Machine-learning estimates, not calculations

When the Ge_In-Ag_In complex in bixbyite indium oxide is calculated with surrogate HSE, the binding energy (positive if they attract) (Fermi level at the host's own trapped hole's level) is -0.12 eV.

When the Co_i-Na_La complex in rhombohedral perovskite lanthanum aluminate is calculated with estimated HSE, the binding energy (positive if they attract) (Na_La(-2) + Co_i(0) → Na_La–Co_i(-2)) is 0.6 eV.

When the O_i-Zn_Ga complex in β-gallium oxide [C2/m] is calculated with estimated HSE, the binding energy (positive if they attract) (Zn_Ga(-1) + O_i(+1) → Zn_Ga–O_i(0)) is 0.82 eV.

When the C_i-Nb_Ti complex in anatase titanium dioxide [I4_1/amd] is calculated with ML-HSE, the binding energy (positive if they attract) (Fermi level at mid-gap) is -0.25 eV.

When Hf on In's site next to Ta on Zn's site in InGaZnO4 [P2/m] (an ordered alloy) is calculated with ML-estimated HSE, the binding energy (positive if they attract) (Fermi level at mid-gap) is -0.55 eV.

When Se on Si's site next to interstitial H in diamond cubic Si [Fd-3m] is calculated with ML-estimated HSE, the binding energy (positive if they attract) (Fermi level at the valence band's top) is 0.33 eV.

When the Ti_Ga-F_As complex in CuAu-type In0.5Ga0.5As (ordered alloy) is calculated with surrogate HSE, the binding energy (positive if they attract) (F_As(+2) + Ti_Ga(+1) → F_As–Ti_Ga(+3)) is -0.3 eV.

When Se on As's site next to interstitial Mn in zinc-blende GaAs [F-43m] is calculated with ML-predicted HSE, the binding energy (positive if they attract) (Fermi level at the valence band's top) is -0.62 eV.

When the Au_Ge-As_Ge complex in α-germanium is calculated with ML-HSE, the binding energy (positive if they attract) (between neutral defects) is 1.22 eV.

When the Ta_Hf-B_Zr complex in ordered Hf0.5Zr0.5O2 [Pc] (ordered alloy) is calculated with ML-HSE, the binding energy (positive if they attract) (B_Zr(-1) + Ta_Hf(0) → B_Zr–Ta_Hf(-1)) is 0.29 eV.

We ran estimated HSE on Si on P's site next to interstitial Cr in zinc-blende GaP [F-43m] and found that its binding energy (positive if they attract) (Si_P(-1) + Cr_i(+2) → Si_P–Cr_i(+1)) is 1.18 eV.

We ran ML-HSE on the O_i-As_Si complex in beta-silicon nitride [P6_3/m] and found that its binding energy (positive if they attract) (Fermi level at the valence band's top) is -0.15 eV.